Surrogate-model predictions

formula	space group	system	functional	remark	result
bixbyite Y₂O₃	-	diffusion of interstitial sulfur, 2+ charge state	ML-predicted DFT (r2SCAN)	-	migration barrier 1.56 eV
wurtzite BeO	-	migration of the I_O–V_O pair, 1+ charge state	estimated DFT (r2SCAN)	-	migration barrier 5.02 eV
monoclinic HfO₂	-	substitutional manganese on the hafnium site next to substitutional sulfur on the oxygen site	surrogate hybrid DFT (HSE06)	-	binding energy for Mn_Hf²⁻ + S_O⁰ -> (Mn_Hf–S_O)²⁻ (positive = bound) 0.94 eV
fluorite-type CaF₂	-	diffusion of interstitial tin, 2+ charge state	ML-predicted DFT (r2SCAN)	-	migration barrier 1.7 eV
MgO	-	cobalt interstitial defect next to an iron interstitial defect	surrogate hybrid DFT (HSE06)	shallow levels aren't counted	(3+/4+) CTL below the CBM 4.57 eV
ZnO	-	substitutional molybdenum on the zinc site next to substitutional sulfur on the oxygen site	surrogate hybrid DFT (HSE06)	-	binding energy for Mo_Zn⁺ + S_O⁰ -> (Mo_Zn–S_O)⁺ (positive = bound) 0.09 eV
CdTe	-	substitutional arsenic on the tellurium site next to substitutional bromine on the tellurium site	ML-predicted hybrid DFT (HSE06)	shallow levels aren't counted	(0/2+) CTL above the VBM 0.02 eV
2H-WSe₂	-	substitutional iron on the tungsten site next to a lithium interstitial defect	estimated hybrid DFT (HSE06)	-	binding energy for Fe_W²⁻ + Liᵢ⁺ -> (Fe_W–Liᵢ)⁻ (positive = bound) 0.93 eV
WS2	P63/mmc	Cu migration by the interstitial mechanism, bulk 2H, charge +2	ML-DFT (r2SCAN)	-	migration barrier 0.89 eV
ZrO2	P42/nmc	Sc migration by the vacancy mechanism, tetragonal, on Zr's site, paired with a vacancy of Zr, charge -5	ML-estimated DFT (r2SCAN)	-	migration barrier 2.91 eV
C	Fd-3m	Ru migration by the interstitial mechanism, diamond-cubic, charge +1	ML-predicted hybrid DFT (HSE06)	-	migration barrier 2.11 eV
rhombohedral LaAlO₃	-	potassium interstitial defect next to a manganese interstitial defect	ML-estimated hybrid DFT (HSE06)	-	binding energy for neutral defects (positive = bound) 0.77 eV
bixbyite In2O3	Ia-3	Ca on In's site next to Zn on In's site	surrogate hybrid DFT (HSE06)	shallow levels aren't counted	acceptor ionization energy (-/0) 1.35 eV
α-quartz GeO₂	-	diffusion of interstitial tellurium, neutral charge state	ML-estimated DFT (r2SCAN)	-	migration barrier 0.88 eV
β-Ga₂O₃	C2/m, monoclinic	substitutional aluminum on the gallium site next to a nitrogen interstitial defect	ML-predicted hybrid DFT (HSE06)	shallow levels aren't counted	(0/+) CTL above the VBM 2.37 eV
4H-SiC	P6₃mc, hexagonal	substitutional magnesium on the carbon site next to a lithium interstitial defect	surrogate hybrid DFT (HSE06)	-	binding energy for Mg_C²⁻ + Liᵢ⁺ -> (Mg_C–Liᵢ)⁻ (positive = bound) 1.84 eV
InGaZnO4	P2/m	P on O's site next to interstitial N, an ordered alloy	ML-estimated hybrid DFT (HSE06)	-	binding energy for P_O³⁺ + Nᵢ⁺ -> (P_O–Nᵢ)⁴⁺ (positive = bound) 2.23 eV
GaN	-	interstitial gallium next to a hydrogen interstitial defect	estimated hybrid DFT (HSE06)	-	binding energy for Gaᵢ⁺ + Hᵢ⁺ -> (Gaᵢ–Hᵢ)²⁺ (positive = bound) 1.2 eV
zinc-blende GaAs	F-43m	Sc on Ga's site next to a vacancy of As	estimated hybrid DFT (HSE06)	-	binding energy for neutral defects (positive = bound) 0.71 eV
Si	-	substitutional germanium impurity next to a substitutional palladium impurity	ML-predicted hybrid DFT (HSE06)	shallow levels aren't counted	acceptor ionization energy (-/0) 0.94 eV
zinc-blende InP	F-43m	Nb on In's site next to interstitial vanadium (V, which isn't a vacancy)	ML-hybrid DFT (HSE06)	-	binding energy for Nb_In²⁺ + vanadiumᵢ⁺ -> (Nb_In–vanadiumᵢ)³⁺ (positive = bound) -0.08 eV
bixbyite Sc₂O₃	-	diffusion of interstitial tungsten, 1+ charge state	ML-estimated DFT (r2SCAN)	-	migration barrier 2.2 eV
low quartz (SiO₂)	-	substitutional strontium on the silicon site next to an oxygen-site vacancy	surrogate hybrid DFT (HSE06)	-	binding energy for Sr_Si⁰ + V_O²⁺ -> (Sr_Si–V_O)²⁺ (positive = bound) 4.19 eV
α-Al₂O₃	R-3c, rhombohedral	substitutional boron on the aluminum site next to substitutional fluorine on the oxygen site	ML-predicted hybrid DFT (HSE06)	shallow levels aren't counted	(+/2+) CTL above the VBM 0.41 eV